Estimated by a model fitted to DFT

InGaZnO4 (P2/m), Mg_Zn-Na_i pair, an ordered alloy | ML-predicted HSE06 | binding energy for E_F pinned at the valence band's top: -0.01 eV
rock-salt MgO, nearest-neighbor pair of Cl replacing an O atom and As in place of one Mg atom | estimated HSE06 | binding energy associated with As_Mg(-1) + Cl_O(+1) + 2 e⁻ → As_Mg–Cl_O(-2): 1.79 eV
zinc-blende CdTe (F-43m), Be_Cd-Br_Te complex | ML-predicted HSE06 | fixed-charge binding energy (q = +1): 0.01 eV
cubic Sc2O3 (Ia-3), In_Sc-Ti_Sc complex | ML-predicted HSE06 | binding energy (positive if they attract) (In_Sc(-2) + Ti_Sc(-1) → In_Sc–Ti_Sc(-3)): -0.24 eV
Si2N2O (Cmc21), B on the Si sublattice with an extra F atom between lattice sites as its nearest neighbour | surrogate HSE06 | neutral binding energy: 1.95 eV
hafnon (HfSiO4), Fe_Hf-Ti_Hf complex | ML-estimated HSE06 | binding energy (positive if they attract) (Fe_Hf(+1) + Ti_Hf(0) → Fe_Hf–Ti_Hf(+1)): -0.05 eV
4H-SiC, complex of the Si vacancy and Co at an interstitial site at nearest-neighbour separation | ML-predicted HSE06 (remark: shallow levels aren't counted) | ε(+1/0) above the valence band maximum: 0.9 eV
zinc-blende BAs, Ga occupying one As site in the first coordination shell of the Se-on-As substitution | estimated HSE06 (remark: shallow levels aren't counted) | ε(+1/0) above the valence band maximum: 0.08 eV